Machine-learning estimates for known or invented materials (not first-principles results).

Calculations on the (21-30) surface of Ga5C3N [P63mc] (from the bulk band edges) with ML-DFT-r2SCAN yield an ionisation energy of 4.23 eV.